Estimated by a model fitted to DFT

Task: estimate the estimated HSE06 hybrid DFT result for a vacancy of Hf next to interstitial N in monoclinic HfO2 (space group P21/c) (remark: shallow levels aren't counted).
Answer: (+1/-1) level relative to the valence band maximum 1.95 eV

Task: estimate the ML-estimated r2SCAN meta-GGA result for W<sub>i</sub> migration in bixbyite scandium oxide (q = +2).
Answer: migration barrier 2.32 eV

Q: What does ML-HSE06 hybrid DFT give for the complex formed by aluminum incorporated on the silicon sublattice and aluminum incorporated on the silicon sublattice in 4H-silicon carbide?
A: The E<sub>bind</sub> (E<sub>F</sub> at the CBM, positive if bound) is -0.52 eV.

Q: What does estimated HSE06 hybrid DFT give for the complex formed by calcium incorporated on the molybdenum sublattice and fluorine incorporated on the sulfur sublattice in molybdenite (molybdenum disulfide) (space group P6<sub>3</sub>/mmc, No. 194) (remark: shallow levels aren't counted)?
A: The (0/-1) level's depth below the conduction band minimum is 1.18 eV.

Q: What does estimated r2SCAN meta-GGA give for carbon-vacancy-assisted migration of carbon-site ruthenium in rock-salt titanium carbide?
A: The migration barrier is 4.65 eV.

Q: What does ML-estimated HSE06 hybrid DFT give for the complex formed by interstitial manganese and interstitial sodium in silicon-I (remark: shallow levels aren't counted)?
A: The (+2/+1) level relative to the valence band maximum is 0.65 eV.

Task: estimate the estimated HSE06 hybrid DFT result for the complex formed by beryllium incorporated on the germanium sublattice and nitrogen incorporated on the oxygen sublattice in α-quartz germanium dioxide (remark: shallow levels aren't counted).
Answer: (+1/0) level's depth below the conduction band minimum 3.15 eV

Q: What does estimated HSE06 hybrid DFT give for Sc on Al's site next to Zr on Al's site in zinc-blende AlAs (space group F-43m)?
A: The E<sub>bind</sub> (neutral pair from neutral constituents, positive if bound) is 0.12 eV.

Q: What does ML-HSE06 hybrid DFT give for the complex formed by tungsten incorporated on the gallium sublattice and interstitial beryllium in wurtzite gallium nitride (remark: shallow levels aren't counted)?
A: The (+1/0) level relative to the valence band maximum is 3.16 eV.

Task: estimate the ML-estimated HSE06 hybrid DFT result for the complex formed by lanthanum incorporated on the aluminum sublattice and lithium incorporated on the aluminum sublattice in α-alumina (space group R-3c, No. 167) (remark: shallow levels aren't counted).
Answer: (+2/+1) level relative to the valence band maximum 0.29 eV

Task: estimate the ML-estimated r2SCAN meta-GGA result for Hf migration by the interstitial mechanism in InGaAs2 (space group P-4m2) (ordered zinc-blende, charge +4).
Answer: migration barrier 1.68 eV

Q: What does ML-HSE06 hybrid DFT give for the complex formed by calcium incorporated on the zirconium sublattice and the silicon vacancy in zircon-type ZrSiO<sub>4</sub>?
A: The E<sub>bind</sub> (Ca<sub>Zr</sub><sup>×</sup> + V<sub>Si</sub><sup>×</sup> ⇌ (Ca<sub>Zr</sub>-V<sub>Si</sub>)<sup>×</sup>, positive if bound) is 1.6 eV.

Task: estimate the estimated HSE06 hybrid DFT result for the complex formed by tellurium incorporated on the oxygen sublattice and interstitial nitrogen in low quartz (silica).
Answer: E<sub>bind</sub> (Te<sub>O</sub><sup>×</sup> + N<sub>i</sub><sup>•</sup> ⇌ (Te<sub>O</sub>-N<sub>i</sub>)<sup>•</sup>, positive if bound) 1.83 eV

Q: What does ML-predicted HSE06 hybrid DFT give for As on O's site next to a vacancy of Zr in HfZrO4 (space group Pc) (an ordered alloy) (remark: shallow levels aren't counted)?
A: The (-1/-3) level relative to the valence band maximum is 3.22 eV.

Task: estimate the ML-HSE06 hybrid DFT result for Al on W's site next to P on W's site in 2H-WSe2 (space group P63/mmc).
Answer: E<sub>bind</sub> (Al<sub>W</sub>′ + P<sub>W</sub><sup>•</sup> ⇌ (Al<sub>W</sub>-P<sub>W</sub>)<sup>×</sup>, positive if bound) 0.65 eV

Task: estimate the ML-estimated HSE06 hybrid DFT result for Ba on Ga's site next to Ti on Ga's site in zinc-blende GaAs (space group F-43m).
Answer: E<sub>bind</sub> (Ba<sub>Ga</sub><sup>×</sup> + Ti<sub>Ga</sub><sup>•</sup> ⇌ (Ba<sub>Ga</sub>-Ti<sub>Ga</sub>)<sup>•</sup>, positive if bound) 0.3 eV

Q: What does estimated HSE06 hybrid DFT give for Ag on Cu's site next to Ta on Cu's site in Cu2O (space group Pn-3m) (remark: shallow levels aren't counted)?
A: The (+2/+1) level relative to the valence band maximum is 1.25 eV.

Q: What does ML-predicted HSE06 hybrid DFT give for the complex formed by indium incorporated on the zirconium sublattice and interstitial lithium in monoclinic zirconia?
A: The E<sub>bind</sub> (E<sub>F</sub> at midgap, positive if bound) is 0.47 eV.

Task: estimate the estimated HSE06 hybrid DFT result for the complex formed by fluorine incorporated on the oxygen sublattice and silicon incorporated on the tin sublattice in tetragonal rutile tin dioxide.
Answer: E<sub>bind</sub> (neutral pair from neutral constituents, positive if bound) 0.43 eV

Q: What does surrogate HSE06 hybrid DFT give for the complex formed by nitrogen incorporated on the oxygen sublattice and interstitial chromium in InGaZnO<sub>4</sub> (IGZO) (space group P2/m, No. 10) (long-range-ordered alloy)?
A: The E<sub>bind</sub> (N<sub>O</sub>′ + Cr<sub>i</sub><sup>•</sup> ⇌ (N<sub>O</sub>-Cr<sub>i</sub>)<sup>×</sup>, positive if bound) is 0.86 eV.

Q: What does ML-estimated HSE06 hybrid DFT give for the complex formed by titanium incorporated on the indium sublattice and interstitial lithium in bixbyite indium oxide (space group Ia-3, No. 206)?
A: The E<sub>bind</sub> (neutral pair from neutral constituents, positive if bound) is -0.24 eV.

Task: estimate the surrogate HSE06 hybrid DFT result for Sn on Ge's site next to Te on Ge's site in diamond-cubic Ge (space group Fd-3m).
Answer: E<sub>bind</sub> (neutral pair from neutral constituents, positive if bound) 0.06 eV

Q: What does surrogate HSE06 hybrid DFT give for the complex formed by silver incorporated on the silicon sublattice and germanium incorporated on the silicon sublattice in β-silicon nitride (remark: shallow levels aren't counted)?
A: The (-2/-3) level relative to the valence band maximum is 3 eV.

Q: What does ML-predicted HSE06 hybrid DFT give for the complex formed by interstitial lithium and interstitial nickel in C (carbon) (space group Fd-3m, No. 227)?
A: The E<sub>bind</sub> (Li<sub>i</sub><sup>×</sup> + Ni<sub>i</sub><sup>×</sup> ⇌ (Li<sub>i</sub>-Ni<sub>i</sub>)<sup>×</sup>, positive if bound) is 2.31 eV.

Q: What does ML-predicted HSE06 hybrid DFT give for the complex formed by carbon incorporated on the oxygen sublattice and calcium incorporated on the cerium sublattice in cubic ceria?
A: The E<sub>bind</sub> (C<sub>O</sub><sup>••</sup> + Ca<sub>Ce</sub>′′ ⇌ (C<sub>O</sub>-Ca<sub>Ce</sub>)<sup>×</sup>, positive if bound) is 1.3 eV.

Task: estimate the ML-estimated HSE06 hybrid DFT result for the complex formed by carbon incorporated on the oxygen sublattice and interstitial hydrogen in rock-salt magnesium oxide.
Answer: E<sub>bind</sub> (neutral pair from neutral constituents, positive if bound) 4.64 eV

Task: estimate the surrogate HSE06 hybrid DFT result for the complex formed by carbon incorporated on the boron sublattice and yttrium incorporated on the boron sublattice in hexagonal boron nitride (remark: shallow levels aren't counted).
Answer: (+1/0) level relative to the valence band maximum 3.81 eV

Q: What does ML-r2SCAN meta-GGA give for zirconium-vacancy-assisted migration of zirconium-site iodine in rock-salt zirconium nitride?
A: The migration barrier is 3.83 eV.

Q: What does surrogate HSE06 hybrid DFT give for the complex formed by silicon incorporated on the titanium sublattice and interstitial cobalt in tetragonal strontium titanate (space group I4/mcm, No. 140) (remark: shallow levels aren't counted)?
A: The (+3/+2) level relative to the valence band maximum is 1.03 eV.

Task: estimate the estimated HSE06 hybrid DFT result for He<sub>i</sub> migration in β-gallium oxide (q = +2).
Answer: migration barrier 0.94 eV

Task: estimate the ML-estimated r2SCAN meta-GGA result for C<sub>i</sub> migration in hexagonal lanthanum oxide (q = +2).
Answer: migration barrier 1.36 eV

Task: estimate the ML-HSE06 hybrid DFT result for Ge on Al's site next to W on Al's site in rhombohedral LaAlO3 (space group R-3c).
Answer: E<sub>bind</sub> (Ge<sub>Al</sub><sup>×</sup> + W<sub>Al</sub>′ + e⁻ ⇌ (Ge<sub>Al</sub>-W<sub>Al</sub>)′′, positive if bound) 0.19 eV